Machine-learning estimates, not calculations

- Ag(001) on a C54-type TiSi2(111) substrate: estimated r2SCAN+rVV10 (remark: this method has passed no lab check, and failed one on pairs that react) interfacial cleavage energy 1.78 J/m²
- Fm-3m TiN(100) on Fm-3m Co2FeAl(100): estimated r2SCAN+rVV10 work of separation (WoS) 2.71 J/m²